Estimated by a model fitted to DFT

Within surrogate HSE06, B at a site normally held by C and Zn occupying one C site side by side in C in Fd-3m (remark: shallow levels aren't counted) is found to have a transition level below conduction band (-2/-3) of 0.03 eV. B on the C site next to an extra, interstitial N atom in 4H-SiC in P63mc was studied in estimated HSE06 (remark: shallow levels aren't counted), where its 0/-1 transition level relative to the CBM (downward) equals 0.8 eV. Within estimated HSE06, Li on B's site next to Zr on B's site in cubic BAs (remark: shallow levels aren't counted) is found to have a 0/-1 thermodynamic level below the CBM of 1.25 eV. Interstitial C immediately neighbouring N occupying one O site in bixbyite In2O3 in Ia-3 was studied in surrogate HSE06 (remark: shallow levels aren't counted), where its transition level below conduction band (+3/+1) equals 0.4 eV. Within ML-HSE06, the Li_Ga-Re_Ga complex in ZB GaAs (remark: shallow levels aren't counted) is found to have a transition level below conduction band (-1/-2) of 0.16 eV. Br on the O site paired with an extra, interstitial Cu atom in alpha-quartz SiO2 in P3221 was studied in estimated HSE06 (remark: shallow levels aren't counted), where its ε(+3/+2) measured down from the conduction band edge equals 7.04 eV. Within surrogate HSE06, Be on Al's site next to Nb on Al's site in rhombohedral LaAlO3 in R-3c (remark: shallow levels aren't counted) is found to have a depth of the +1/0 level below the CBM of 1.41 eV. Substitutional P on the Si sublattice paired with substitutional Pd on the Si sublattice in silicon was studied in ML-predicted HSE06 (remark: shallow levels aren't counted), where its transition level below conduction band (+1/0) equals 0.59 eV. The Al_Y substitutional defect and Sc substituting for Y on neighbouring sites in cubic Y2O3 in Ia-3 was studied in surrogate HSE06 (remark: shallow levels aren't counted), where its transition level below conduction band (0/-1) equals 0.35 eV. Substitutional Ba on the Si sublattice next to a Zr atom occupying a Hf site in HfSiO4 in I41/amd was studied in surrogate HSE06 (remark: shallow levels aren't counted), where its E_C − ε(+1/0) equals 6.15 eV. The nearest-neighbour pair of Mg at a site normally held by Si and a single Be interstitial in sinoite (Si2N2O) was studied in ML-predicted HSE06 (remark: shallow levels aren't counted), where its distance of the +1/0 level below the conduction band equals 5.29 eV. The Sc_Ge-V_Ge pair in rutile GeO2 was studied in estimated HSE06 (remark: shallow levels aren't counted), where its E_C − ε(0/-1) equals 2.46 eV. A complex of the C_La substitutional defect and Al occupying one La site at nearest-neighbour separation in A-La2O3 was studied in ML-predicted HSE06 (remark: shallow levels aren't counted), where its distance of the -1/-3 level below the conduction band equals 1.25 eV. Within ML-predicted HSE06, substitutional Si on the B site immediately neighbouring the Ga_B substitutional defect in h-BN in P63/mmc (remark: shallow levels aren't counted) is found to have a E_C − ε(0/-1) of 1.93 eV. Within ML-HSE06, F on Ge's site next to P on Ge's site in diamond-cubic Ge in Fd-3m (remark: shallow levels aren't counted) is found to have a CBM-referenced depth of ε(-1/-2) of 0.03 eV. Within surrogate HSE06, the Ge vacancy adjacent to C at an interstitial site in SiGe, ordered as zinc blende (the real alloy is random) (remark: shallow levels aren't counted) is found to have a distance of the +1/0 level below the conduction band of 1.03 eV. The 1NN complex of Lu occupying one In site with Li occupying one In site in zinc-blende InP in F-43m was studied in ML-predicted HSE06 (remark: shallow levels aren't counted), where its depth of the 0/-1 level below the CBM equals 1.16 eV. Ga on the Ca site paired with Te substituting for F in fluorite CaF2 was studied in ML-HSE06 (remark: shallow levels aren't counted), where its depth of the +2/+1 level below the CBM equals 6.27 eV. A nearest-neighbor pair of a La atom occupying a Cu site and Ga on the O site in cuprite Cu2O was studied in surrogate HSE06 (remark: shallow levels aren't counted), where its +1/0 transition level relative to the CBM (downward) equals 0.2 eV. The B_Hf substitutional defect next to a single Ta atom replacing Hf in ferroelectric orthorhombic HfO2 was studied in estimated HSE06 (remark: shallow levels aren't counted), where its charge transition level (0/-1) below the conduction band minimum equals 1.16 eV. Cu at an interstitial site paired with the Se_O substitutional defect at nearest-neighbour distance in α-Al2O3 in R-3c was studied in ML-predicted HSE06 (remark: shallow levels aren't counted), where its +3/+2 level below the conduction band minimum equals 6.98 eV. Within ML-HSE06, Sn in place of one Ga atom beside Hf in place of one Ga atom in wurtzite GaN (remark: shallow levels aren't counted) is found to have a depth of the +2/+1 level below the CBM of 0.11 eV. In on the Al site next to an extra, interstitial N atom in w-AlN was studied in ML-predicted HSE06 (remark: shallow levels aren't counted), where its 0/-1 thermodynamic level below the CBM equals 2.93 eV. Within estimated HSE06, a Te atom occupying an O site next to a vacant Zn site in wurtzite ZnO in P63mc (remark: shallow levels aren't counted) is found to have a transition level below conduction band (+2/+1) of 1.53 eV. A complex of substitutional Fe on the Sc sublattice and N in place of one O atom in bixbyite Sc2O3 was studied in surrogate HSE06 (remark: shallow levels aren't counted), where its distance of the +1/0 level below the conduction band equals 3.61 eV. Within surrogate HSE06, Si in place of one Se atom paired with interstitial Se in zinc-blende ZnSe in F-43m (remark: shallow levels aren't counted) is found to have a CBM-referenced depth of ε(+2/+1) of 2 eV. The La-on-Mo substitution directly beside In at a site normally held by Mo in bulk 2H-MoS2 was studied in ML-HSE06 (remark: shallow levels aren't counted), where its -1/-2 thermodynamic level below the CBM equals 0.48 eV. Within ML-predicted HSE06, Nb on In's site next to a vacancy of Zn in InGaZnO4 in P2/m (an ordered alloy) (remark: shallow levels aren't counted) is found to have a +3/+2 level below the conduction band minimum of 2.57 eV. Within ML-predicted HSE06, a nearest-neighbor pair of P in place of one Zr atom and substitutional N on the O sublattice in monoclinic ZrO2 (remark: shallow levels aren't counted) is found to have a charge transition level (+5/+4) below the conduction band minimum of 4.17 eV. Within ML-predicted HSE06, a missing Hf atom beside an Al_Zr substitution in HfZrO4 in Pc (an ordered alloy) (remark: shallow levels aren't counted) is found to have a -1/-3 transition level relative to the CBM (downward) of 3.69 eV.